{"compound": "GaPSe3O", "space_group": "P1, triclinic", "method": "ML-r2SCAN+rVV10 and r2SCAN", "largest clamped film e31f [C/m²]": 0.236}
{"compound": "Li4Be3(VO4)3Br", "space_group": "P-43n", "method": "ML-r2SCAN", "largest clamped film e31f [C/m²]": 0.133}
{"compound": "ordered Sr1.5Ca0.5MnO4", "space_group": "P4mm, tetragonal", "method": "ML-r2SCAN+U and HSE06", "largest clamped film e31f [C/m²]": 0.292}
{"compound": "MgGeN2", "space_group": "I-42d, tetragonal", "method": "ML-r2SCAN", "largest clamped film e31f [C/m²]": 0.79}
{"compound": "NaZnVO4", "space_group": "I-4, tetragonal", "method": "ML-r2SCAN", "largest clamped film e31f [C/m²]": 0.52}
{"compound": "Y3VO7", "space_group": "C222_1, orthorhombic", "method": "ML-r2SCAN", "largest clamped film e31f [C/m²]": 0.56}
{"compound": "Li6AsVS8", "space_group": "P-4m2, tetragonal", "method": "ML-r2SCAN", "largest clamped film e31f [C/m²]": 0.203}
{"compound": "ordered In0.5Al0.5Se0.5S0.5", "space_group": "P3m1, trigonal", "method": "ML-r2SCAN+rVV10 and r2SCAN", "largest clamped film e31f [C/m²]": 0.225}
{"compound": "BaHg2Se3", "space_group": "Imm2, orthorhombic", "method": "ML-r2SCAN+rVV10 and r2SCAN", "largest clamped film e31f [C/m²]": 0.58}
{"compound": "ZnSiAs2", "space_group": "I-42d, tetragonal", "method": "ML-r2SCAN", "largest clamped film e31f [C/m²]": 0.160}
{"compound": "HfIrBi", "space_group": "F-43m, cubic", "method": "ML-r2SCAN", "largest clamped film e31f [C/m²]": 0.36}
{"compound": "SrMnF4", "space_group": "Cmc2_1, orthorhombic", "method": "ML-PBEsol+U", "largest clamped film e31f [C/m²]": 0.97}
{"compound": "Ca11InP9", "space_group": "Iba2, orthorhombic", "method": "ML-r2SCAN+rVV10 and r2SCAN", "largest clamped film e31f [C/m²]": 0.46}
{"compound": "Ca3Lu3V3Mo6As2O33", "space_group": "I-4", "method": "ML-r2SCAN+U and HSE06", "largest clamped film e31f [C/m²]": 0.56}
{"compound": "CdAg2SnSe3S", "space_group": "Cc, monoclinic", "method": "ML-r2SCAN+rVV10 and PBEsol+U", "largest clamped film e31f [C/m²]": 0.39}
{"compound": "CaSnN2", "space_group": "I-42d, tetragonal", "method": "ML-r2SCAN", "largest clamped film e31f [C/m²]": 3.10}